Estimated by a model fitted to DFT

Compound  Symmetry  Case  Theory  Result
α-quartz SiO2  -  substitutional Ga on the Si sublattice beside Fe on the Si site  surrogate HSE06  stabilization energy of the pair in Fe_Si(0) + Ga_Si(0) → Fe_Si–Ga_Si(0) 1.02 eV
wurtzite GaN  -  As atom occupying a Ga site next to Be replacing a Ga atom  ML-HSE06  fixed-charge binding energy for As_Ga(0) + Be_Ga(-1) → As_Ga–Be_Ga(-1) 0.21 eV
diamond cubic Si  -  Cr_i-Fe_i complex  surrogate HSE06  E_B (neutral) 0.56 eV
β-Ga2O3  -  substitutional Hf on the Ga site next to substitutional Cu on the Ga site  estimated HSE06  complex binding energy for total charge -1 1.03 eV
zircon (ZrSiO4)  -  first-neighbour pair formed by substitutional Mn on the Zr site and the F interstitial  ML-HSE06  reaction energy gain for Mn_Zr(-1) + F_i(-1) → Mn_Zr–F_i(-2) 0.03 eV
rutile TiO2  -  first-neighbour pair formed by Ga occupying one O site and one In atom in place of a host Ti atom  ML-HSE06  binding energy of the 0 complex 0.34 eV
bulk 2H-MoS2  -  Re on Mo's site next to interstitial C  ML-HSE06  complex binding energy for total charge +2 -0.2 eV
cuprite Cu2O  -  nearest-neighbour configuration of a single Na atom replacing Cu and K on the Cu sublattice  ML-predicted HSE06  complex binding energy, K_Cu(0) + Na_Cu(0) → K_Cu–Na_Cu(0) 0.04 eV
monoclinic HfO2  P21/c  W_Hf-K_i complex  ML-predicted HSE06  binding energy evaluated at the conduction band's bottom 1.1 eV
HfZrO4  Pc  Re on the Hf sublattice paired with a single C atom replacing O at nearest-neighbour distance, an ordered alloy  ML-HSE06  binding energy (positive if they attract) (C_O(-2) + Re_Hf(-3) → C_O–Re_Hf(-5)) -0.3 eV
wurtzite ZnO  -  Al on Zn's site next to interstitial Zn  estimated HSE06  energy released by the reaction Al_Zn(+1) + Zn_i(+2) + 2 e⁻ → Al_Zn–Zn_i(+1) -0.68 eV
3C-SiC  -  complex of an As atom occupying a C site and a Fe_i interstitial  ML-predicted HSE06  binding energy (attraction positive) for As_C(+1) + Fe_i(+2) → As_C–Fe_i(+3) -0.77 eV
wurtzite AlN  -  Nb_Al-Zr_Al pair  ML-estimated HSE06  pair binding energy at total charge +2 -0.23 eV
α-Al2O3  -  Fe on Al's site next to Ga on O's site  ML-HSE06  binding energy (positive if they attract) (Fe_Al(0) + Ga_O(+4) → Fe_Al–Ga_O(+4)) 2.13 eV
β-Si3N4  -  Zr on Si's site next to interstitial C  ML-predicted HSE06  charge-conserving binding energy for Zr_Si(0) + C_i(+2) → Zr_Si–C_i(+2) 0.7 eV
hafnon (HfSiO4)  -  F_O-P_Hf complex  estimated HSE06  E_B (neutral) 3.36 eV